Compound	Space group	Case	Method	Remark	Result
C<sub>6</sub>H<sub>15</sub>N<sub>3</sub>O<sub>7</sub>	P2<sub>1</sub>	(10-3)-oriented surface, from the bulk band edges	ML-r²SCAN	-	ionization energy 6.27 eV
monolayer arsenene on TaC(100)	-	-	ML-r2SCAN+rVV10	-	unrelaxed work of separation 0.93 J/m²
Ca12Ga14O33	I-4	-	ML-r²SCAN	-	electron effective mass 0.45 electron masses
CdZn7Se8	F-43m	Cd and Zn on each other's sites, charge: 0	ML-r²SCAN	-	energy to exchange two nearby atoms -0.11 eV
Ca<sub>2</sub>SnSbN	P4/mmm	-	ML-r²SCAN	-	bulk modulus 63 GPa
Ta(110) on fluorite-structured BaF<sub>2</sub>(111)	-	-	ML-r2SCAN+rVV10 with HSE06 band edges	-	electron barrier 2.36 eV
B<sub>37</sub>Fe<sub>63</sub> metallic glass	-	-	ML-r²SCAN	a learned potential made the glass; the modulus is about 15% above a fully relaxed glass's	Young's modulus 223 GPa
KTa<sub>0.5</sub>Nb<sub>0.5</sub>O<sub>3</sub>/LaLu<sub>0.75</sub>Y<sub>0.25</sub>O<sub>3</sub>, strained to PbSn<sub>0.5</sub>Ti<sub>0.5</sub>O<sub>3</sub> (001)	-	-	an ML model of a dielectric-dependent hybrid + spin-orbit coupling	this method failed a lab check	hole barrier from the first layer into the second -0.37 eV
I4/mmm Pt2Si(112) on Cmcm Pd3Te2(010)	-	-	ML-r2SCAN+rVV10	this method failed a lab check	work of separation 2.06 J/m²
Si/Si0.6875Ge0.1875Sn0.125 on Ge(110)	-	-	ML-HSE06 + spin-orbit coupling	this method failed a lab check	hole barrier from the first layer into the second -0.24 eV
Ba<sub>4</sub>CaMn<sub>3</sub>Se<sub>2</sub>O<sub>13</sub>	P2<sub>1</sub>/c	-	ML-r2SCAN+U	-	estimated band gap 2.15 eV
rhombohedral Ba<sub>2</sub>NF(10-14) on cubic ZnSe(110)	-	-	ML-r2SCAN+rVV10 with HSE06 band edges	-	valence offset (film less substrate) 0.95 eV
Cu<sub>2</sub>GaAlSe<sub>4</sub>	I-42m	Eu<sub>Cu</sub>	ML-HSE06	further charges may be stable	transition level above valence band (+1/0) 1.37 eV
SrLi<sub>6</sub>Ca<sub>3</sub>Hf<sub>4</sub>Sb<sub>12</sub>	P4mm	(111)-oriented surface	ML-r²SCAN	-	surface energy 0.60 J/m²
Co3Be on amorphous HfO2	-	-	ML-r²SCAN	a learned potential made the glass; this method failed a lab check	effective work function 4.10 eV
orthorhombic perovskite neodymium gallium oxide	-	-	ML-r²SCAN	-	bulk modulus 190 GPa